Surrogate-model predictions

{"formula": "Pm-3m BaSnO3(110) on Fd-3m Co3O4(110)", "xc": "surrogate r2SCAN+rVV10", "work of separation [J/m²]": 2.6}
{"formula": "Im-3m Cr(100) on Pn-3m SiC2N4(100)", "xc": "surrogate r2SCAN+rVV10", "remark": "this method failed a lab check: work of separation", "work of separation [J/m²]": 2.1}
{"formula": "monoclinic Ta₆S(001) grown on delafossite PtCoO₂(0001)", "xc": "surrogate r2SCAN+rVV10", "work of separation [J/m²]": 7.3}
{"formula": "tetragonal Zr₃Te(110) grown on tetragonal Si₃Ge(110) [diamond structure (100)]", "xc": "surrogate r2SCAN+rVV10", "remark": "this method failed a lab check: work of separation", "work of separation [J/m²]": 4.3}
{"formula": "rhombohedral nickel subsulfide (213̄1) grown on tetragonal NbPd₃(112)", "xc": "surrogate r2SCAN+rVV10", "work of separation [J/m²]": 2.1}
{"formula": "α-MoGe₂(001) grown on titanium disilicide (111) [Fddd]", "xc": "surrogate r2SCAN+rVV10", "work of separation [J/m²]": 3.1}
{"formula": "R-3 ZnTiO3(0001) on P-3m1 BaMg2P2(0001)", "xc": "surrogate r2SCAN+rVV10", "work of separation [J/m²]": 1.6}
{"formula": "Im-3m Mo(111) on P63/mmc Co(0001)", "xc": "surrogate r2SCAN+rVV10", "work of separation [J/m²]": 4.1}
{"formula": "P63/mmc Ru(0001) on P21/c Pd7Se2(10-1)", "xc": "surrogate r2SCAN+rVV10", "work of separation [J/m²]": 3.5}
{"formula": "I4/mmm Y2BiO2(101) on R-3m CdCl2(0001)", "xc": "surrogate r2SCAN+rVV10", "remark": "this method failed a lab check: work of separation", "work of separation [J/m²]": 0.5}
{"formula": "cubic ZrIr₃(110) grown on rhombohedral nickel subsulfide (101̄1)", "xc": "surrogate r2SCAN+rVV10", "work of separation [J/m²]": 3}
{"formula": "hexagonal Ta₂AlC(0001) grown on hexagonal aluminum nitride (101̄0)", "xc": "surrogate r2SCAN+rVV10", "remark": "this method failed a lab check: work of separation", "work of separation [J/m²]": 2.9}
{"formula": "α-Ga(100) grown on hexagonal cadmium sulfide (112̄0)", "xc": "surrogate r2SCAN+rVV10", "remark": "this method failed a lab check: work of separation", "work of separation [J/m²]": 0.7}
{"formula": "interface between chromium(110) and lead tungstate (001) (scheelite structure)", "xc": "surrogate r2SCAN+rVV10", "remark": "this method failed a lab check: a work of adhesion's change between two substrates", "work of separation [J/m²]": 1.7}
{"formula": "hexagonal yttrium diboride (101̄0) grown on tetragonal yttrium disilicide (001)", "xc": "surrogate r2SCAN+rVV10", "work of separation [J/m²]": 3.5}
{"formula": "tetragonal diiron boride (001) grown on orthorhombic BaPd(010)", "xc": "surrogate r2SCAN+rVV10", "work of separation [J/m²]": 1.4}
{"formula": "P-6m2 TaN(10-10) on I-4 Cu2ZnSnSe4(100)", "xc": "surrogate r2SCAN+rVV10", "remark": "this method failed a lab check: work of separation", "work of separation [J/m²]": 1}
{"formula": "trigonal lanthanum oxyselenide (011̄1) grown on triclinic HZO(101) [baddeleyite (-101)]", "xc": "surrogate r2SCAN+rVV10", "work of separation [J/m²]": 1.5}
{"formula": "Im-3m W(100) on P212121 BaGeO3(001)", "xc": "surrogate r2SCAN+rVV10", "remark": "this method failed a lab check: work of separation", "work of separation [J/m²]": 1.2}
{"formula": "cubic Pd₃Sn(100) grown on monoclinic Pt₃Si(110)", "xc": "surrogate r2SCAN+rVV10", "work of separation [J/m²]": 3.5}
{"formula": "R-3m Sb(0001) on F-43m AlSb(110)", "xc": "surrogate r2SCAN+rVV10", "remark": "this method failed a lab check: work of separation", "work of separation [J/m²]": 0.3}
{"formula": "orthorhombic BaAg₂(011) grown on tetragonal MnIr(112)", "xc": "surrogate r2SCAN+rVV10", "work of separation [J/m²]": 2.2}
{"formula": "interface between lithium(110) and V-terminated trivanadium silicide (001) (A15 structure)", "xc": "surrogate r2SCAN+rVV10", "remark": "this method has passed no lab check, and failed one on pairs that react", "work of separation [J/m²]": 2}
{"formula": "titanium disilicide (010) [Cmcm] grown on bcc sodium(100)", "xc": "surrogate r2SCAN+rVV10", "work of separation [J/m²]": 1.3}